Surrogate-model predictions

estimated r²SCAN+rVV10 gives Pm-3m ScPd3(100) on R-3m NaYS2(10-14) (remark: this method failed a lab check: work of separation) a work of interfacial separation of 1.59 J/m2.